{"formula": "Y2Ti2O5S2", "sg": "I4/mmm", "case": "(103) surface, from the bulk band edges", "xc": "ML-HSE06", "IP [eV]": 5.9}
{"formula": "Zn3CdAg4Br12", "sg": "I-42m", "case": "(102) surface, from the bulk band edges", "xc": "ML-HSE06", "IP [eV]": 7.2}
{"formula": "TbSF", "sg": "P4/nmm", "case": "(112) surface, from the bulk band edges", "xc": "ML-r²SCAN", "remark": "4f levels left out", "IP [eV]": 5.5}
{"formula": "AgCa2AlSe4 (101) surface", "sg": "I-42m, #121", "case": "from the bulk band edges", "xc": "ML-HSE06", "IP [eV]": 5.5}
{"formula": "OsSbS (100) surface", "sg": "P21/c, #14", "case": "from the bulk band edges", "xc": "ML-r²SCAN", "IP [eV]": 5.1}
{"formula": "CaMnF6 (111) surface", "sg": "P2/c, #13", "case": "from the bulk band edges", "xc": "ML-r2SCAN+rVV10", "IP [eV]": 9.7}
{"formula": "Na3CaOF3", "sg": "Pm-3m", "case": "(111) surface, from the bulk band edges", "xc": "ML-r²SCAN", "IP [eV]": 4.0}
{"formula": "TlHgSbS3 (114) surface", "sg": "I-42d, #122", "case": "from the bulk band edges", "xc": "ML-r2SCAN+rVV10", "IP [eV]": 5.4}
{"formula": "PbMg11Te12 (01-11) surface", "sg": "P3m1, #156", "case": "from the bulk band edges", "xc": "ML-r²SCAN", "IP [eV]": 5.4}
{"formula": "Ag3NbS4 (110) surface", "sg": "P-43m, #215", "case": "from the bulk band edges", "xc": "ML-HSE06", "IP [eV]": 5.3}
{"formula": "CuCd2O3", "sg": "C2/m", "case": "(201) surface, from the bulk band edges", "xc": "ML-r²SCAN", "IP [eV]": 4.8}
{"formula": "RbNaZrO3 (111) surface", "sg": "C2/c, #15", "case": "from the bulk band edges", "xc": "ML-r²SCAN", "IP [eV]": 4.5}